Surrogate-model predictions

estimated r2SCAN+rVV10 predicts that La(111)/Ta-terminated Ta<sub>2</sub>B(001) (remark: this method has passed no lab check, and failed one on pairs that react) has a work of separation W<sub>sep</sub> of 2.77 J/m^2.

estimated r2SCAN+rVV10 predicts that Ir<sub>3</sub>Si<sub>4</sub>(100)/WN(10-10) has a work of separation W<sub>sep</sub> of 1.94 J/m^2.

estimated r2SCAN+rVV10 gives Im-3m W(110) on C2/m BaBiO3(010) (remark: this method failed a lab check: work of separation) a work of separation W<sub>sep</sub> of 3.45 J/m^2.

estimated r2SCAN+rVV10 predicts that Ni<sub>3</sub>P(101)/MoSi<sub>2</sub>(101) has a work of separation W<sub>sep</sub> of 4.14 J/m^2.

estimated r2SCAN+rVV10 gives tetragonal MoO<sub>2</sub>(101)/TiAl<sub>3</sub>(112) a work of separation W<sub>sep</sub> of 2.79 J/m^2.

estimated r2SCAN+rVV10 gives P-421c Pd4Se(100) on I4/mmm Y2BiO2(001) a work of separation W<sub>sep</sub> of 3.43 J/m^2.

estimated r2SCAN+rVV10 predicts that CaAg(010)/PtSi(100) has a work of separation W<sub>sep</sub> of 2.47 J/m^2.

estimated r2SCAN+rVV10 gives Ca(111)/LiF(110) (remark: this method failed a lab check: a work of adhesion's change between two substrates) a work of separation W<sub>sep</sub> of 0.59 J/m^2.